Estimates from a network trained on simulations (not simulated directly).

a-W0.57La0.25Ti0.18O2.445 was studied in ML-r2SCAN (remark: a learned potential made the glass), where its low-frequency dielectric constant equals 14.0.
a film of Hf3Mg on a-ZrO2 was studied in ML-r2SCAN (remark: a learned potential made the glass), where its unrelaxed W_sep equals 3.38 J/m2.
Within ML-r²SCAN+rVV10, Rb6Sn2Pd7Se6S24 (Pm) (at T = 300 K) is found to have an isotopically pure κph of 0.65 W/m-K.
a-Si0.57Y0.43O1.785 was studied in ML-r2SCAN (remark: a learned potential made the glass), where its energy of formation equals -3.30 eV/atom.
LiCeMnSiO4 (Pmn21) was studied in ML-r²SCAN+U and HSE06, where its static εr equals 14.6.
Within an ML model of the study of adsorption in HSE06 (starting from r²SCAN+rVV10's structures), the (31-2) surface of MnV4Te4 (Cm) is found to have an oxygen adsorption energy calculated with the HSE06 hybrid functional of -0.17 eV.
The point defect As_Te in In2Te3 (Cm) (in the growth environment that most promotes this defect) was studied in ML-r²SCAN+rVV10 with HSE06 band edges (remark: further charges may be stable), where its defect formation energy E^f for a mid-gap Fermi level equals 0.51 eV.
Within ML-r2SCAN, Cu2MgAl3PS5 (P-4) is found to have a me* of 0.52 m_0.
Y3Zn7CuNi (Pmmn) was studied in ML-r2SCAN, where its ΔEf equals -0.37 eV/atom.
The point defect N_O in V3FePbO9 (Cmcm) was studied in ML-HSE06 (remark: further charges may be stable), where its transition level ε(0/−) measured from the VBM equals 0.96 eV.
a ZrIr3(100) [Pm-3m]/AgCu2PS4(010) [Pmn21] stack was studied in ML-r²SCAN+rVV10 (remark: this method failed a lab check), where its work of separation equals 2.69 J/m2.
Ba13Sr13TmNO26 (P-1) was studied in ML-HSEsol (remark: 4f levels left out), where its predicted band-gap energy equals 2.38 eV.